# ML estimates for known or invented materials

Ba₉Sn₃N₂ (P3̄m1) by ML-r²SCAN -> elastic constant (C11) 53 GPa
Zr₅Mn₂B₆ (R3̄m) by ML-r²SCAN -> elastic constant (C11) 377 GPa
ZnSnSbP (I212121) by ML-r2SCAN+rVV10 -> elastic constant (C11) 94 GPa
SrRh₁₂Ga₆ (R3̄m) by ML-r²SCAN -> elastic constant (C11) 256 GPa
MoNiCr (P6₃/mmc) by ML-r²SCAN -> elastic constant (C11) 379 GPa
LaCo9Si4 (I4/mcm) by ML-r²SCAN -> elastic constant (C11) 295 GPa
Rb₆(PF₆)F₆ (R3̄) by ML-r²SCAN -> elastic constant (C11) 37 GPa
Re3MoW4Se4S12 (P-62m) by ML-r2SCAN+rVV10 and r2SCAN -> elastic constant (C11) 223 GPa
Tl10H6CuN6O8 (P-1) by ML-r2SCAN+rVV10 -> elastic constant (C11) 48 GPa
LaTa2Rh2 (I4/mmm) by ML-r²SCAN -> elastic constant (C11) 217 GPa
SrSi₆ (Cmcm) by ML-r²SCAN -> elastic constant (C11) 151 GPa
Ni₄Ga₃Sn (I4/mmm) by ML-r²SCAN -> elastic constant (C11) 223 GPa
Sr₂(CN₂)I₂ (C2/m) by ML-r²SCAN -> elastic constant (C11) 62 GPa
Ba₃Ir₂RuO₉ (P6₃/mmc) by ML-r²SCAN -> elastic constant (C11) 222 GPa
LiTl₃Zr₂S₆ (C2/m) by ML-r2SCAN+rVV10 -> elastic constant (C11) 81 GPa
Ca₂RuIr₃Si₄ (P4̄m2) by ML-r²SCAN -> elastic constant (C11) 232 GPa
Y₁₅As₅S₁₆ (C2/m) by ML-r2SCAN+rVV10 -> elastic constant (C11) 122 GPa
LaAgPF (P4/nmm) by ML-r²SCAN -> elastic constant (C11) 181 GPa
Ag₄ZrSe₄ (I4̄2m) by ML-r²SCAN -> elastic constant (C11) 65 GPa
Ag₃Ir₂Te (Cmmm) by ML-r²SCAN -> elastic constant (C11) 199 GPa
Cu₂RhSiS₄ (I4̄2m) by ML-r2SCAN and PBEsol+U -> elastic constant (C11) 124 GPa
InAlTe3 (Cc) by ML-r2SCAN+rVV10 and r2SCAN -> elastic constant (C11) 48 GPa
YScZn (P6̄2m) by ML-r²SCAN -> elastic constant (C11) 102 GPa
Dy₂TaAl₃ (Cmmm) by ML-r²SCAN -> elastic constant (C11) 125 GPa
Mg5Zn3 (Cmmm) by ML-r²SCAN -> elastic constant (C11) 71 GPa
Pd₂PtAgB (P4/mmm) by ML-r²SCAN -> elastic constant (C11) 297 GPa
MgSi₅Al (P4/mmm) by ML-r²SCAN -> elastic constant (C11) 149 GPa
Mg₃Te₂ (P4/mbm) by ML-r²SCAN -> elastic constant (C11) 59 GPa
Cu₂MgV₂O₈ (P2₁/c) by ML-r2SCAN+U -> elastic constant (C11) 169 GPa
Ca₃Cu₂Si₂ (C2/m) by ML-r²SCAN -> elastic constant (C11) 89 GPa
Er2Cr2C3 (C2/m) by ML-r²SCAN -> elastic constant (C11) 267 GPa
Ti₆Si₂Se (P6̄2m) by ML-r²SCAN -> elastic constant (C11) 254 GPa